Estimates, from a fitted model

Columns: ML-estimated electrical resistivity [microhm-centimetres]; ML-estimated elastic modulus [GPa]
Nb2MgC: 39.8 220
CeCoAg5: 34.8 80
Sn13Mn4Nd3: 133 90
Al3TiCe: 65 140
NiMn3: 76 180
Ga2Zn2Er: 22.0 130
NiTiZr: 149 100
La4InSn2: 209 69